crystal; space group; method; predicted bandgap [eV]
orthorhombic Sc3PdCl3; Pnma, orthorhombic; ML-r²SCAN+rVV10; 0.00